Machine-learning estimates, not calculations

| Formula | Theory | Remark | Work of separation [J/m2] |
|---|---|---|---|
| Cmcm InBr(010) on I41/amd ZrSiO4(110) | estimated r²SCAN+rVV10 | - | 0.3 |
| Pm-3m SrZrO3(110) grown on P-3m1 Ba3MgNb2O9(11-20) | estimated r²SCAN+rVV10 | - | 2.3 |
| I4/mmm MoSi2(110) grown on Pm-3m TlBr(110) | estimated r²SCAN+rVV10 | this method failed a lab check: work of separation | 0.9 |
| R-3m KErTe2(10-11) grown on P-3m1 BaMg2P2(10-11) | estimated r²SCAN+rVV10 | - | 0.6 |
| P213 PdGa(100) on I4/mcm Ta2Si(101) | estimated r²SCAN+rVV10 | - | 3.2 |
| P4/mmm CoPt(101) on P63/mmc Zn(0001) | estimated r²SCAN+rVV10 | - | 3.3 |
| Fm-3m HfN(100) grown on I4/mmm OsAl2(110) | estimated r²SCAN+rVV10 | this method failed a lab check: work of separation | 2.8 |
| P63/mmc Tl(10-10) grown on P6/mmm HfB2(10-11) | estimated r²SCAN+rVV10 | - | 1.6 |
| Pm-3m YPd3(111) on P63/mmc Hf(10-11) | estimated r²SCAN+rVV10 | - | 3.7 |
| P-3m1 CaMg2Bi2(0001) grown on F-43m CuI(110) | estimated r²SCAN+rVV10 | - | 0.5 |
| I4/m Ti4O5(101) on Pm-3m LiTl(100) | estimated r²SCAN+rVV10 | - | 1.9 |
| P63/mmc BN(0001) grown on Fm-3m SnTe(100) | estimated r²SCAN+rVV10 | - | 0.3 |
| Sr-ended SrMoO3(001) with a Zn(0001) overlayer | estimated r²SCAN+rVV10 | this method has passed no lab check, and failed one on pairs that react | 1 |
| P-3m1 Ag2F(10-10) grown on Ibam SiSe2(010) | estimated r²SCAN+rVV10 | this method failed a lab check: work of separation | 0.4 |
| Cmcm HfGe2(010) grown on Pa-3 SrN2O6(100) | estimated r²SCAN+rVV10 | this method failed a lab check: work of separation | 3.6 |
| Pnma Ir2Si(001) grown on R-3m KErTe2(10-14) | estimated r²SCAN+rVV10 | this method failed a lab check: work of separation | 1.4 |
| Cmcm VB(010) on P63/mmc MgMoN2(10-12) | estimated r²SCAN+rVV10 | this method failed a lab check: work of separation | 5.1 |
| Pm-3m KTaO3(100) grown on P-4m2 AlInAs2(001) [zincblende (100)] | estimated r²SCAN+rVV10 | - | 0.8 |
| I4/mcm Ni2B(110) grown on Pm-3n V3Sb(100) | estimated r²SCAN+rVV10 | - | 4.4 |
| R-3m NaYS2(10-14) grown on I4/mcm SrS2(100) | estimated r²SCAN+rVV10 | - | 0.6 |
| P63/mcm Nb5N6(0001) grown on P63/mmc Ru(0001) | estimated r²SCAN+rVV10 | - | 2.5 |
| Pm-3m PaIr3(100) on P6/mmm LaGa2(10-12) | estimated r²SCAN+rVV10 | - | 3.8 |
| Pnma Nb2C(100) grown on Fm-3m ScSe(100) | estimated r²SCAN+rVV10 | - | 1.9 |
| P63/m Nb3Se4(10-10) grown on I4/m Ti4O5(101) | estimated r²SCAN+rVV10 | - | 1.9 |